Surrogate-model predictions for real and hypothetical materials (not first-principles results).

When C2/m TaSb2(20-1) on F-43m BeS(100), fit 2 is calculated with ML-r2SCAN+rVV10 with HSE06 band edges (remark: this method failed a lab check), the electron barrier is 2.4 eV.

We ran an ML model of a dielectric-dependent hybrid + spin-orbit coupling on the β-Al0.5In0.25Ga1.25O3/β-Al0.75Ga1.25O3 heterojunction (substrate: β-AlIn0.25Ga0.75O3(001)) (remark: this method failed a lab check) and found that its electron barrier from the first layer into the second is 0.5 eV.

We ran ML-r2SCAN+rVV10 on TlPF6 [P-6m2] (remark: without LO-TO splitting) and found that its top optical phonon is 851 cm⁻¹.

When a (10-14) slab of CsScTe2 [R-3m] is calculated with ML-r2SCAN+rVV10, the ionization potential is 4.2 eV.

When MnBiMoF6 [P21] is calculated with ML-HSE06 hybrid DFT, the predicted band gap is 3.0 eV.

When Sr2Ca2Mg3 [Cmmm] is calculated with ML-r2SCAN meta-GGA (remark: without LO-TO splitting), the top optical phonon is 218 cm⁻¹.

We ran an ML model of the study of adsorption in HSE06+D4 (starting from r2SCAN's structures) on a (3 1 -1) slab of Ir2Zn3 [C2/m] and found that its adsorption energy of N by HSE06+D4 is 0.0 eV.

When HfO2–Ta2O5–Y2O3–SiO2 glass (69.9 mol% HfO2, 11.4 mol% Ta2O5, 9 mol% Y2O3, 9.6 mol% SiO2) is calculated with ML-r2SCAN+rVV10 (remark: a learned potential made the glass), the formation energy is -3.6 eV/atom.